compound, symmetry, method, RMS Fermi velocity [×10⁵ m/s]
hexagonal Pd2GaP, #194, ML-DFT-r2SCAN, 7.08
tetragonal Mg3AgIn12, #123, ML-DFT-r2SCAN, 11.9
orthorhombic MgIn4Sb2, #65, ML-r²SCAN+rVV10, 9.6
orthorhombic Zr2Mg2Rh3, #63, ML-DFT-r2SCAN, 4.18
Zr8Ni20Ge3Pd2Pt3, P4mm, ML-DFT-r2SCAN, 2.61
Gd2Pt4In3Si, Cmm2, ML-DFT-r2SCAN, 4.87
rhombohedral Ta2Mn3Ir, #166, ML-DFT-r2SCAN, 1.98
monoclinic Sc3Au4Zn2, #12, ML-DFT-r2SCAN, 4.65
orthorhombic SrBi5, #71, ML-r²SCAN+rVV10, 8.4
Y6Rh5Zn, Immm, ML-DFT-r2SCAN, 5.18
cubic NbPtCu4, #216, ML-DFT-r2SCAN, 3.12
BaMgIr2Zn2, P-3m1, ML-DFT-r2SCAN, 5.12
tetragonal Ir2CrGe, #123, ML-DFT-r2SCAN, 3.77
tetragonal Mg2Pt3ZnP4, #115, ML-DFT-r2SCAN, 6.09
triclinic V2Zn3Cu3ReW3, #1, ML-DFT-r2SCAN, 3.46
tetragonal Zr12Ta2Ti4NbN16, #123, ML-DFT-r2SCAN, 6.55